Estimates, from a fitted model

For each compound: ML-estimated direct gap [eV]; ML-estimated volume per atom [Å³]; ML-estimated Vickers hardness [GPa]; ML-estimated incompressibility [GPa]
Ga1.37Fe0.63O3 (C2/m, monoclinic) is 3.37, 10.51, 11, 193
Sc2S2.85O0.15 is 2.16, 20.3, 4.6, 80
MgMnHg3F12 is 4.39, 13.57, 2.1, 56
Hg3C2N4Br2 is 3.37, 19.93, 1.2, 26.0
indium trihydride (InH3) is 3.73, 14.14, 1.8, 16.4
boron selenide (B2Se3) is 2.69, 22.0, 3.0, 18.3
Cs2BiAgI5.55Br0.45 is 1.92, 42.8, 0.70, 18.8